Approximate values from a learned model for known or invented materials (not first-principles results).

1. La6TiIn9Co6 (P3): ML-r2SCAN meta-GGA bulk modulus B0 67 GPa
2. Sc2LaC2F (Pnma), (111) surface: ML-r2SCAN meta-GGA surface energy σ 1.15 J/m^2
3. Ba4BeTe5 (P312): ML-r2SCAN+rVV10 estimated band gap 1.76 eV
4. Mg6CaZr(BO3)6 (R-3), neutral Ca vacancy, Ca-rich: ML-r2SCAN meta-GGA defect formation enthalpy ΔHf 11.36 eV
5. Mg2V3Ge (R-3m), (01-12) surface: ML-r2SCAN meta-GGA E_vac − EF 3.78 eV
6. MnNbGeSbAuSe2 (R3m): ML-r2SCAN+rVV10 estimated band gap 0.00 eV
7. Ba26LuO26N (Fm-3m), antisite nitrogen on the lutetium sublattice (NLu): ML-HSE06 hybrid DFT (remark: further charges may be stable) charge-state transition level (0/-) referenced to the VBM 1.61 eV
8. lanthanum copper oxysulfide (102) [P4/nmm] on a cesium chloride (100) [Pm-3m] substrate: ML-r2SCAN+rVV10 with HSE06 band edges VBO (LaCuOS − CsCl) 3.57 eV
9. Mg3Ta2ZnIn2N8 (P-1): ML-r2SCAN meta-GGA electronic contribution to the dielectric constant 5.59
10. Ca2P2O7 (C2/m), temperature: 300: ML-r2SCAN meta-GGA isotopically pure average lattice thermal conductivity at 300 K (r2SCAN, BTE) 4.7 W/mK
11. SrY2S4 (C2/m): ML-r2SCAN+rVV10 hole effective mass 0.98 m_e
12. amorphous Si16Ge14Te55S15: ML-HSE06 hybrid DFT (remark: a learned potential made the glass) estimated bandgap energy with band tails omitted 1.61 eV
13. VMoTe4 bilayer: ML-r2SCAN+rVV10 (remark: this method failed a lab check) work of separation 0.358 J/m^2
14. thorium oxytelluride (001) [P4/nmm]/barium antimonate (10-11) [P-31m] stack, fit 2: ML-r2SCAN+rVV10 (remark: this method failed a lab check) work of separation 0.40 J/m^2
15. amorphous Ta36Na36Hf28 oxide: ML-r2SCAN+rVV10 (remark: a learned potential made the glass) mass density 6.98 g/cc
16. interface between V3Ge and 3C-SiC(100): ML-r2SCAN meta-GGA interface energy E_int 2.12 J/m^2